Output of a DFT surrogate for known or invented materials (not calculations).

[ML-r2SCAN] Pt3Ti7 (100) (C2/m): work function φ = 3.71 eV
[ML-r²SCAN+rVV10] Cu2LuSb2 (101) (P4/nmm): work function φ = 3.95 eV